Approximate values from a learned model for known or invented materials (not simulated directly)

Ba6Sc2Mo3O18 (R-3m, no. 166)
functional: ML-r²SCAN
vibrational free energy at 298 K: 24 meV per atom

KLaTiS4 (P21/m, no. 11)
functional: ML-r2SCAN+rVV10
vibrational free energy at 298 K: -19 meV per atom

Ce2MoO6 (P2/c, no. 13)
functional: ML-r²SCAN
vibrational free energy at 298 K: 29 meV per atom

MgMnNiF6 (P42nm, no. 102)
functional: ML-r2SCAN+U
vibrational free energy at 298 K: 22 meV per atom

BaLuV2Cd2B3O14 (C2/c, no. 15)
functional: ML-r²SCAN
vibrational free energy at 298 K: 56 meV per atom

Zr(NH3)I4 (P-1, no. 2)
functional: ML-r2SCAN+rVV10
vibrational free energy at 298 K: 59 meV per atom

BaSrSi (Pnma, no. 62)
functional: ML-r²SCAN
vibrational free energy at 298 K: -57 meV per atom

InNbF6 (Fm-3m)
functional: ML-r²SCAN
vibrational free energy at 298 K: -23 meV per atom